ML estimates for possibly hypothetical materials.

Ni2Ca2P (010) (C2/c) | ML-r²SCAN+rVV10 | E_vac − E_F 3.12 eV